At the ML-DD-RSH-CAM level, La on Hg's site in Cu2HgSiTe3Se in Cm (remark: further charges may be stable) shows a (+1/0) level relative to the valence band maximum of 0.84 eV.
According to ML-r2SCAN meta-GGA, Ni3Si on Cd2SeTe(110) has a specific interface energy γ_i of 1.38 J m-2.
According to ML-r2SCAN meta-GGA, Si as a dilute alloying solute in iridium in #191 has an enthalpy of solution from the pure element of -0.44 eV.
According to ML-r2SCAN meta-GGA, amorphous Sb31In32S37 (remark: a learned potential made the glass) has a zero-frequency dielectric constant of 31.2.